compound  space group  system  theory  remark  ionization energy [eV]
Cs2CaPu3O12  P-1  (010) surface, from the bulk band edges  ML-r²SCAN+rVV10  -  4.93
rhombohedral BaGe2O6Zn  No. 148  (0001)-oriented surface, from the bulk band edges  ML-HSE06 hybrid DFT  -  4.90
orthorhombic O4Sn3  No. 55  (0 1 0)-oriented surface, from the bulk band edges  ML-HSE06 hybrid DFT  -  5.29
monoclinic Sc2Te3  No. 12  (2 0 -1)-oriented surface, from the bulk band edges  ML-HSE06 hybrid DFT  -  5.18
triclinic AsCl10Ga5N2O7  No. 2  (0 0 1)-oriented surface, from the bulk band edges  ML-HSE06 hybrid DFT  -  8.61
hexagonal AlBaInO7Zn3  No. 186  (11-20)-oriented surface, from the bulk band edges  ML-r2SCAN meta-GGA  -  6.33
tetrarooseveltite (AsBiO4)  -  (1 1 2)-oriented surface, from the bulk band edges  ML-r2SCAN meta-GGA  -  7.55
α-CoO4S  -  (1 1 2)-oriented surface, from the bulk band edges  ML-r²SCAN+U  -  7.98
monoclinic LaMgO5V  No. 14  (1 0 -2)-oriented surface, from the bulk band edges  ML-HSE06 hybrid DFT  -  7.82
cubic CrF6In  No. 225  (1 1 1)-oriented surface, from the bulk band edges  ML-HSE06 hybrid DFT  -  9.91
orthorhombic NOYZn  No. 26  (0 1 0)-oriented surface, from the bulk band edges  ML-r2SCAN meta-GGA  -  4.88
triclinic C15H16BrNO5  No. 2  (0 0 1)-oriented surface, from the bulk band edges  ML-HSE06 hybrid DFT  -  5.98
Pb8Cr7OsO32  P1  (100) surface, from the bulk band edges  ML-HSE06 hybrid DFT  -  6.79
Tb3BO6  Cmc21  (110) surface, from the bulk band edges  ML-r2SCAN meta-GGA  4f levels left out  5.38
C12H10Tb2O16  P-1  (010) surface, from the bulk band edges  ML-HSE06 hybrid DFT  4f levels left out  7.47
orthorhombic HfSe4Sr2  No. 55  (2 0 1)-oriented surface, from the bulk band edges  ML-HSE06 hybrid DFT  -  4.86
triclinic BaCoO7P2  No. 2  (0 0 1)-oriented surface, from the bulk band edges  ML-HSE06 hybrid DFT  -  6.99
orthorhombic GeNiO4Sr  No. 74  (1 0 1)-oriented surface, from the bulk band edges  ML-HSE06 hybrid DFT  -  3.91
orthorhombic Ba2O7Ru2  No. 46  (2 1 1)-oriented surface, from the bulk band edges  ML-r2SCAN meta-GGA  -  4.97
In5As3S3  Pmm2  (110) surface, from the bulk band edges  ML-HSE06 hybrid DFT  -  5.78
monoclinic Ca7N9Si2Ta  No. 11  (1 1 -2)-oriented surface, from the bulk band edges  ML-r2SCAN meta-GGA  -  3.04
monoclinic AgAlS6Te2Zn6  No. 8  (1 1 1)-oriented surface, from the bulk band edges  ML-HSE06 hybrid DFT  -  5.99
K3Cu2Cl7  Ccce  (001) surface, from the bulk band edges  ML-r²SCAN+rVV10  -  6.76
monoclinic Br4CsNbO  No. 5  (1 0 0)-oriented surface, from the bulk band edges  ML-r2SCAN meta-GGA  -  7.04
triclinic Al3P5SnZn  No. 1  (1 -1 2)-oriented surface, from the bulk band edges  ML-HSE06 hybrid DFT  -  5.94
Mn2PtO4  Pbam  (111) surface, from the bulk band edges  ML-r²SCAN+U  -  4.90
tetragonal Cu2O4Si  No. 141  (0 0 1)-oriented surface, from the bulk band edges  ML-r2SCAN meta-GGA  -  7.24
K10Mn3Si2F30  P63mc  (11-20) surface, from the bulk band edges  ML-HSE06 hybrid DFT  -  8.39
orthorhombic F2HfMgO2  No. 65  (0 0 1)-oriented surface, from the bulk band edges  ML-r2SCAN meta-GGA  -  7.81
orthorhombic Al2GaP3  No. 36  (1 3 0)-oriented surface, from the bulk band edges  ML-HSE06 hybrid DFT  -  6.01
trigonal AgH6IrLi2  No. 164  (10-11)-oriented surface, from the bulk band edges  ML-HSE06 hybrid DFT  -  5.75
orthorhombic Bi2O5Te  No. 39  (1 1 0)-oriented surface, from the bulk band edges  ML-r2SCAN meta-GGA  -  5.73